{"formula": "ScRhRuGa", "sg": "Pmmm", "xc": "ML-DFT (r2SCAN)", "bulk modulus [GPa]": 182}
{"formula": "KGe3N3", "sg": "C2/m", "xc": "ML-DFT (r2SCAN)", "bulk modulus [GPa]": 65}
{"formula": "Hf8Ge(CN2)15N2", "sg": "Fm-3m", "xc": "ML-DFT (r2SCAN)", "bulk modulus [GPa]": 111}
{"formula": "Hf4Zn7Sb6", "sg": "Im-3m", "xc": "ML-DFT-PBEsol", "bulk modulus [GPa]": 91}
{"formula": "Tc₅Co₂ intermetallic", "sg": "No. 15", "xc": "ML-DFT (r2SCAN)", "bulk modulus [GPa]": 286}
{"formula": "Fe₅Ir₄Al intermetallic", "sg": "No. 189", "xc": "ML-DFT (r2SCAN)", "bulk modulus [GPa]": 226}
{"formula": "V₃Mg₃Sn₂O₁₆ (vanadium magnesium tin oxide)", "sg": "No. 8", "xc": "ML-r²SCAN+U", "bulk modulus [GPa]": 85}
{"formula": "HfBe₂Zn₃GeAs₆P₄", "sg": "No. 7", "xc": "ML-r²SCAN+rVV10", "bulk modulus [GPa]": 81}
{"formula": "Cd₃TeSe₂", "sg": "No. 119", "xc": "ML-r²SCAN+rVV10", "bulk modulus [GPa]": 49.4}
{"formula": "CuBe₄SrI₆ (copper beryllium strontium iodide)", "sg": "No. 194", "xc": "ML-r²SCAN+U", "bulk modulus [GPa]": 18.2}
{"formula": "Sr₃ZrO₅ (strontium zirconium oxide)", "sg": "No. 4", "xc": "ML-DFT (r2SCAN)", "bulk modulus [GPa]": 95}
{"formula": "Ca7Pt(BO3)6", "sg": "R-3", "xc": "ML-DFT (r2SCAN)", "bulk modulus [GPa]": 99}
{"formula": "Sc₃Al₃V₈Tc₆O₃₀", "sg": "No. 2", "xc": "ML-r²SCAN+U", "bulk modulus [GPa]": 216}
{"formula": "Au3SiIr4", "sg": "Cmmm", "xc": "ML-DFT (r2SCAN)", "bulk modulus [GPa]": 236}
{"formula": "ZnGa₃Al₂Bi₆ intermetallic", "sg": "No. 115", "xc": "ML-DFT (r2SCAN)", "bulk modulus [GPa]": 44.0}
{"formula": "Fe₁₈C₅ (iron carbide)", "sg": "No. 149", "xc": "ML-DFT (r2SCAN)", "bulk modulus [GPa]": 194}
{"formula": "Nb₇C₃N₆", "sg": "No. 162", "xc": "ML-DFT-PBEsol", "bulk modulus [GPa]": 303}
{"formula": "CaHfCu₂F₁₂ (calcium hafnium copper fluoride)", "sg": "No. 15", "xc": "ML-r²SCAN+rVV10", "bulk modulus [GPa]": 45.0}
{"formula": "CdAlSiAs3", "sg": "Cc", "xc": "ML-DFT (r2SCAN)", "bulk modulus [GPa]": 70}
{"formula": "Er3Fe7B2", "sg": "P63/mmc", "xc": "ML-DFT (r2SCAN)", "bulk modulus [GPa]": 127}
{"formula": "BaNbSi₃Pt₂", "sg": "No. 107", "xc": "ML-DFT (r2SCAN)", "bulk modulus [GPa]": 117}
{"formula": "BaLu2CuO5", "sg": "Pnma", "xc": "ML-DFT (r2SCAN)", "bulk modulus [GPa]": 139}
{"formula": "NiV₂S₄ (nickel vanadium sulfide)", "sg": "No. 227", "xc": "ML-DFT-PBEsol", "bulk modulus [GPa]": 114}
{"formula": "Mg2ZnInSn2Rh2", "sg": "R-3m", "xc": "ML-DFT (r2SCAN)", "bulk modulus [GPa]": 96}
{"formula": "Li₃Ti₇Ir₇Cu₃Ga₃Sb₄", "sg": "No. 146", "xc": "ML-DFT (r2SCAN)", "bulk modulus [GPa]": 164}
{"formula": "CaBa2F6", "sg": "P-31m", "xc": "ML-r²SCAN+U", "bulk modulus [GPa]": 60}
{"formula": "AgGe₂Si₂₁O₄₈", "sg": "No. 1", "xc": "ML-DFT (r2SCAN)", "bulk modulus [GPa]": 36.1}
{"formula": "Sr₂ZnOsO₆ (strontium zinc osmium oxide)", "sg": "No. 14", "xc": "ML-DFT (r2SCAN)", "bulk modulus [GPa]": 147}
{"formula": "Mg₄Al₁₁Si₄BN₂₀", "sg": "No. 1", "xc": "ML-DFT (r2SCAN)", "bulk modulus [GPa]": 201}
{"formula": "M23C6-type Mo₂Cr₂₁C₆", "xc": "ML-DFT (r2SCAN)", "bulk modulus [GPa]": 158}
{"formula": "Rb₂SnTe₄ (rubidium tin telluride)", "sg": "No. 62", "xc": "ML-DFT (r2SCAN)", "bulk modulus [GPa]": 13.9}
{"formula": "Zr2GePrO", "sg": "P4/mmm", "xc": "ML-DFT (r2SCAN)", "bulk modulus [GPa]": 123}